{"formula": "cobalt silicide (Co2Si)", "sg": "Fm-3m", "case": "(331) surface", "xc": "ML-DFT (r2SCAN)", "E_vac − EF [eV]": 4.7}
{"formula": "O2Cu", "sg": "Pnma", "case": "(001) surface", "xc": "ML-DFT (r2SCAN)", "E_vac − EF [eV]": 6.0}
{"formula": "Lu-Co compound Lu5Co3", "sg": "P63/mcm", "case": "(10-12) surface", "xc": "ML-DFT (r2SCAN)", "E_vac − EF [eV]": 3.3}
{"formula": "tantalum technetium silicide (Ta2TcSi)", "sg": "P42/n", "case": "(110) surface", "xc": "ML-DFT (r2SCAN)", "E_vac − EF [eV]": 4.1}
{"formula": "In4SbSe3", "sg": "I4/mmm", "case": "(112) surface", "xc": "ML-r2SCAN+rVV10", "E_vac − EF [eV]": 4.3}
{"formula": "lutetium protactinium oxide (LuPa2O6)", "sg": "Immm", "case": "(011) surface", "xc": "ML-DFT (r2SCAN)", "E_vac − EF [eV]": 2.9}
{"formula": "ruthenium arsenide (Ru3As)", "sg": "Cmcm", "case": "(023) surface", "xc": "ML-DFT (r2SCAN)", "E_vac − EF [eV]": 4.8}
{"formula": "V-Co-Ni compound V12Co3Ni", "sg": "Pmmm", "case": "(110) surface", "xc": "ML-DFT (r2SCAN)", "E_vac − EF [eV]": 4.0}